Machine-learning estimates, not calculations

Q: What does estimated r2SCAN+rVV10 give for HoMg(100) with a Ta₂GaC(0001) overlayer?
A: The work of separation is 3.22 J/m².

Q: What does estimated r2SCAN+rVV10 give for Sb(0001) on anti-anatase-type Mo₂N(100) (remark: this method has passed no lab check, and failed one on pairs that react)?
A: The work of separation is 1.46 J/m².